Estimated by a model fitted to DFT

[estimated HSE06] bixbyite In2O3, Cl atom at an interstitial site beside N at an O site: binding energy (positive if they attract) (N_O(+2) + Cl_i(+1) → N_O–Cl_i(+3)) = -0.25 eV
[estimated HSE06] diamond, first-neighbour pair formed by Cl at a site normally held by C and the Si-on-C substitution: binding energy (positive if they attract) (Cl_C(+1) + Si_C(0) → Cl_C–Si_C(+1)) = 0.36 eV
[ML-HSE06] α-quartz SiO2, nearest-neighbour pair of K on the Si sublattice and Ga occupying one Si site: binding energy (positive if they attract) (Ga_Si(-1) + K_Si(-1) → Ga_Si–K_Si(-2)) = 0.39 eV
[estimated HSE06] diamond cubic Si (Fd-3m), one Co atom in an interstitial position and the Ag-on-Si substitution side by side: neutral complex dissociation energy = 1.4 eV
[ML-estimated HSE06] β-Ga2O3, nearest-neighbor pair of substitutional Li on the Ga sublattice and substitutional B on the Ga sublattice: binding energy (positive if they attract) (B_Ga(0) + Li_Ga(-2) → B_Ga–Li_Ga(-2)) = 0.26 eV
[ML-predicted HSE06] monoclinic ZrO2, Ca substituting for Zr next to Mg substituting for Zr: binding energy (positive if they attract) (Ca_Zr(-2) + Mg_Zr(-2) → Ca_Zr–Mg_Zr(-4)) = -0.58 eV
[estimated HSE06] wurtzite GaN, La_Ga substitution next to scandium at a gallium site: energy released by the reaction La_Ga(+1) + Sc_Ga(0) → La_Ga–Sc_Ga(+1) = 0.08 eV
[surrogate HSE06] crystalline InGaZnO4, with Ga and Zn ordered in rows, La occupying one Zn site in the first coordination shell of substitutional Fe on the Ga site: association energy for Fe_Ga(0) + La_Zn(+1) → Fe_Ga–La_Zn(+1) = 0.12 eV
[ML-predicted HSE06] zinc-blende SiGe (F-43m), 1NN complex of O at a site normally held by Si with substitutional Pd on the Si site, an ordered alloy: E_B (neutral) = 0.78 eV
[ML-estimated HSE06] BN (F-43m), Co_i-Mn_i complex: binding energy associated with Co_i(+1) + Mn_i(+2) → Co_i–Mn_i(+3) = -0.88 eV
[surrogate HSE06] zinc-blende GaP, one Mn atom in place of a host Ga atom adjacent to the Mn-on-Ga substitution: neutral-state association energy = 0.36 eV
[ML-predicted HSE06] MgO (Fm-3m), extra Li atom between lattice sites immediately neighbouring substitutional B on the Mg site: binding energy (positive if they attract) (between neutral defects) = 1.94 eV
[surrogate HSE06] theta-Al2O3 (C2/m), vacancy on the O sublattice and W at a site normally held by Al side by side: equilibrium binding energy at the valence band's top = -2.51 eV
[surrogate HSE06] HfO2 (Pca21), complex of a N_O substitution and a Li_i interstitial: fixed-charge binding energy (q = +2) = 0.03 eV
[ML-HSE06] hexagonal La2O3 (P-3m1), Ge on the La sublattice adjacent to Mg on the La sublattice: charge-conserving binding energy for Ge_La(+1) + Mg_La(-1) → Ge_La–Mg_La(0) = 0.4 eV
[ML-HSE06] alpha-Ge, complex of the I_Ge substitutional defect and substitutional As on the Ge site at nearest-neighbour separation: binding energy (attraction positive) for As_Ge(+1) + I_Ge(+1) + e⁻ → As_Ge–I_Ge(+1) = 0.7 eV